Estimated by a model fitted to DFT

| formula | symmetry | case | functional | result |
|---|---|---|---|---|
| β-Si3N4 | - | substitutional Mg on the Si site next to substitutional Y on the Si site (Mg_{Si}–Y_{Si}) | estimated HSE | binding energy (positive if they attract) (Fermi level at the conduction band's bottom) -1.22 eV |
| ordered Hf0.5Zr0.5O2 | Pc | Zr vacancy next to the Be interstitial (V_{Zr}–Be_{i}), modeled as an ordered alloy | surrogate HSE | binding energy (positive if they attract) (v_Zr(-1) + Be_i(+2) → v_Zr–Be_i(+1)) 2.26 eV |
| zinc blende GaAs | - | substitutional Ba on the Ga site next to substitutional Cl on the As site (Ba_{Ga}–Cl_{As}) | ML-HSE | binding energy (positive if they attract) (Ba_Ga(-1) + Cl_As(+2) → Ba_Ga–Cl_As(+1)) 1.45 eV |
| monoclinic HfO2 | P2_1/c | substitutional Nb on the Hf site next to the Cu interstitial (Nb_{Hf}–Cu_{i}) | surrogate HSE | binding energy (positive if they attract) (Nb_Hf(+1) + Cu_i(+1) → Nb_Hf–Cu_i(+2)) 0 eV |
| Cu2O | Pn-3m | substitutional Ga on the Cu site next to substitutional P on the O site (Ga_{Cu}–P_{O}) | ML-predicted HSE | binding energy (positive if they attract) (Ga_Cu(+1) + P_O(-1) → Ga_Cu–P_O(0)) 1.01 eV |
| C-type Y2O3 | - | substitutional C on the O site next to the Li interstitial (C_{O}–Li_{i}) | ML-predicted HSE | binding energy (positive if they attract) (C_O(0) + Li_i(+1) → C_O–Li_i(+1)) 0.41 eV |
| 4H-SiC | - | substitutional vanadium on the C site next to the H interstitial | ML-predicted HSE | binding energy (positive if they attract) (vanadium_C(0) + H_i(-1) → vanadium_C–H_i(-1)) 0.95 eV |
| InGaZnO4 | P2/m | Sb on Ga's site next to Si on Zn's site, an ordered alloy | ML-estimated HSE | binding energy (positive if they attract) (Sb_Ga(+2) + Si_Zn(+2) → Sb_Ga–Si_Zn(+4)) -1.22 eV |
| C | Fd-3m | H interstitial next to the K interstitial (H_{i}–K_{i}) | ML-predicted HSE | binding energy (positive if they attract) (between neutral defects) 3.41 eV |
| cubic In2O3 | - | substitutional Cu on the In site next to substitutional Ge on the In site (Cu_{In}–Ge_{In}) | surrogate HSE | binding energy (positive if they attract) (Cu_In(-1) + Ge_In(+1) → Cu_In–Ge_In(0)) 0.57 eV |
| MgO | Fm-3m | substitutional Zn on the Mg site next to the Cl interstitial (Zn_{Mg}–Cl_{i}) | ML-predicted HSE | binding energy (positive if they attract) (between neutral defects) 0.5 eV |
| diamond-cubic Ge | - | As at a substitutional site next to the Li interstitial (As_{Ge}–Li_{i}) | surrogate HSE | binding energy (positive if they attract) (between neutral defects) 0.05 eV |
| wurtzite ZnO | P6_3mc | substitutional Be on the Zn site next to substitutional P on the Zn site (Be_{Zn}–P_{Zn}) | estimated HSE | binding energy (positive if they attract) (Fermi level at mid-gap) 0.23 eV |
| zircon (ZrSiO4) | - | substitutional F on the O site next to substitutional Nb on the Zr site (F_{O}–Nb_{Zr}) | ML-HSE | binding energy (positive if they attract) (F_O(+1) + Nb_Zr(-1) → F_O–Nb_Zr(0)) 0.76 eV |
| theta-Al2O3 | - | substitutional As on the Al site next to substitutional Hf on the Al site (As_{Al}–Hf_{Al}) | estimated HSE | binding energy (positive if they attract) (As_Al(0) + Hf_Al(+1) → As_Al–Hf_Al(+1)) 0.38 eV |
| zinc blende Si0.5Ge0.5 | - | substitutional Ga on the Si site next to substitutional O on the Si site (Ga_{Si}–O_{Si}), modeled as an ordered alloy | ML-estimated HSE | binding energy (positive if they attract) (Ga_Si(-1) + O_Si(0) → Ga_Si–O_Si(-1)) 0.25 eV |
| A-La2O3 | - | substitutional Sc on the La site next to an O vacancy (Sc_{La}–V_{O}) | estimated HSE | binding energy (positive if they attract) (Sc_La(-1) + v_O(-1) → Sc_La–v_O(-2)) 0.2 eV |
| wurtzite AlN | - | substitutional Mn on the Al site next to the Co interstitial (Mn_{Al}–Co_{i}) | surrogate HSE | binding energy (positive if they attract) (Fermi level at mid-gap) 1.11 eV |
| rhombohedral LaAlO3 | - | substitutional N on the O site next to substitutional P on the Al site (N_{O}–P_{Al}) | ML-estimated HSE | binding energy (positive if they attract) (N_O(+3) + P_Al(+2) → N_O–P_Al(+5)) -0.68 eV |
| diamond cubic Si | - | Al at a substitutional site next to Zn at a substitutional site (Al_{Si}–Zn_{Si}) | surrogate HSE | binding energy (positive if they attract) (Fermi level at mid-gap) 0.63 eV |
| β-Ga2O3 | C2/m | F interstitial next to the H interstitial (F_{i}–H_{i}) | ML-estimated HSE | binding energy (positive if they attract) (F_i(-1) + H_i(+1) → F_i–H_i(0)) 0.97 eV |
| fluorite CaF2 | - | substitutional N on the F site next to a F vacancy (N_{F}–V_{F}) | ML-predicted HSE | binding energy (positive if they attract) (N_F(0) + v_F(+1) → N_F–v_F(+1)) 0.46 eV |
| α-SnO | P4/nmm | C on Sn's site next to Ga on Sn's site | ML-predicted HSE | binding energy (positive if they attract) (C_Sn(+1) + Ga_Sn(0) → C_Sn–Ga_Sn(+1)) 0.72 eV |
| cubic BAs | F-43m | Nb on B's site next to interstitial H | surrogate HSE | binding energy (positive if they attract) (Nb_B(+1) + H_i(-1) → Nb_B–H_i(0)) 1.32 eV |